Estimated by a model fitted to DFT

crystal	theory	remark	ideal work of separation [J/m^2]
Im-3m Mo(110) on I4/m Hf5Te4(100)	ML-estimated r2SCAN+rVV10	-	2.1
TaAs2(10-1) on top of MgBr2(0001)	ML-estimated r2SCAN+rVV10	this method failed a lab check: work of separation	0.21
HfSiS(001) on top of Po(100)	ML-estimated r2SCAN+rVV10	-	0.46
V3Ge(100) on top of LaSn3(100)	ML-estimated r2SCAN+rVV10	-	3.08